Provenance: each value below was estimated by a machine-learned model emulating the named method, and none was calculated or measured. Some random noise has been added.

The ML-HSE06 prediction for the pair binding energy (neutral charge states, negative if unbound) of one Pt atom in place of a host Si atom with Sc on the Si sublattice as its nearest neighbour in SiGe, ordered as zinc blende (the real alloy is random) is 0.5 eV.
Applied to the vacancy-dopant cluster Sb2Te2V in silicon, ML-HSE06 gives the overall cluster binding energy (all species neutral, positive when more stable than the fully separated parts) as 8.9 eV.
Estimated pair dissociation energy (energy needed to split the neutral pair into isolated neutral defects) for the Fe_i defect paired with one Cu atom in place of a host Ge atom at nearest-neighbour distance in Ge (Fd-3m) (ML-HSE06): 1.70 eV.
ML-HSE06 | a vacancy whose nearest neighbours include four As in Ge with interstitial vanadium attached | neutral-interstitial binding energy | 2.6 eV
Note that the ML-HSE06 neutral complex binding energy for one Nb atom in an interstitial position with an interstitial S atom as its nearest neighbour in Ge (Fd-3m) is 0.7 eV.
